The following values are all machine-learning estimates of the named functional's results, rather than calculations or measurements. Some random noise has been added.

Entry for the Tl(0001)/Fe2P-type Pd2Si(0001) interface with 8.3e14 B atoms per square centimetre (remark: not checked against measurements): ML-r2SCAN separation energy per unit area (after relaxation, impurity kept on the side that minimizes the energy) = 0.89 J/m2.
For the segregation energy (best interface site versus semiconductor bulk, negative values favour pile-up) of Pd at an interstitial site at the buried interface of CoSi-covered Si(111) (remark: an idealized interface), ML-r2SCAN yields -1.6 eV.
Property: segregation energy per atom (most stable interface position minus a position inside the semiconductor); system: substitutional Te on the Si site placed at the Cr-on-Si(111) interface (remark: an idealized interface); ML-r2SCAN value: about -1.79 eV.
Within the ML-HSE06 approximation, the binding energy (neutral pair relative to its separate neutral parts, positive if bound) for B on the Al sublattice paired with the Ni interstitial at nearest-neighbour distance in AlAs (F-43m) takes the value 0.2 eV.
Within the ML-HSE06 approximation, the binding energy (energy released when two neutral defects form a neutral pair) for an interstitial S atom as a nearest neighbour of Al at an interstitial site in rutile GeO2 takes the value 1.9 eV.
ML-r2SCAN | ζ-Fe2N-type Mo2C(111) coated with Bi(0001), with H at an areal density of 4.1 nm^-2 at the boundary (remark: not checked against measurements) | interfacial work of separation (both surfaces relaxed, impurity retained by the one that binds it more strongly) | about 0.79 J/m2
Q: What is the ML-r2SCAN film-substrate work of separation (including relaxation, with the impurity remaining on the surface where it is more stable) for Au(111) on Mo-ended CuAl2-type Mo2B(001) with C at 3.3 atoms per nm² trapped beneath the film (remark: not checked against measurements)? A: about 2.1 J/m².
If ML-HSE06 is used for the nearest-neighbour configuration of a vacancy left by a missing Cu atom and a vacancy on the Cu sublattice in cuprite Cu2O, the resulting pair stabilization energy (energy saved by combining two neutral defects into a neutral complex) is about 1.0 eV.
With exchange and correlation described by ML-r2SCAN, the relaxed film-substrate work of separation for the W(110)/orthorhombic perovskite-type LaScO3(100) stack with 9.8e14 atoms/cm² of N between the layers (remark: not checked against measurements) is 1.1 J/m2.
For Ir(111) on rutile-type OsO2(110) with 1.2e15 B atoms per square centimetre trapped beneath the film (remark: this method has passed no lab check, and failed one on pairs that react), the relaxed separation energy per unit area expected from ML-r2SCAN+rVV10 is 3.3 J/m².
